At the ML-r²SCAN level, Rh₂IrTe₆ (C2/m, #12) shows an elastic stiffness constant C66 of 48.3 GPa.
According to ML-r²SCAN, Li4Sr2MgSi2N6 (C2/m) has an elastic stiffness constant C66 of 74.7 GPa.
According to ML-r²SCAN, La7Ga6 (Pnma) has an elastic stiffness constant C66 of 27.1 GPa.
At the ML-r²SCAN+U level, Fe₂MnV₃(PO₄)₆ (P1, #1) shows an elastic stiffness constant C66 of 50.3 GPa.
At the ML-r²SCAN level, NpSc7MnSbO13 (P4/nmm) shows an elastic stiffness constant C66 of 83.0 GPa.
According to ML-r²SCAN, MgRhNi₆ (P4/mmm, #123) has an elastic stiffness constant C66 of 116.8 GPa.
According to ML-r²SCAN, MgBe3O4 (Cm) has an elastic stiffness constant C66 of 101.3 GPa.
At the ML-r²SCAN level, Ta2AlSn (Ama2) shows an elastic stiffness constant C66 of 76.8 GPa.